Estimates, from a fitted model

# ML-estimated volume per atom [Å³]
NdCaBO4 is 12.88
tetragonal EuIn2O4Cl (space group P4/mmm, #123) is 15.45
Mg(GaH4)2 is 13.66
CuS3I is 25.0
CsFeI3 is 38.9
Li0.8Ca0.2 is 26.3
V5Zn3Ga3Co3O23 is 11.34
TlSbH2Cl10 is 26.2
RbH4C4IO5 is 13.81
Ce5Sn7Ni2 is 26.0
TeAgBr is 29.3
YGe3 is 19.80
Rb7Be3YB4O14 is 15.12
Fe3Au8 is 15.78
Li0.75Rh0.15Ni0.85O2 is 9.04
CaAsK3O5 is 16.70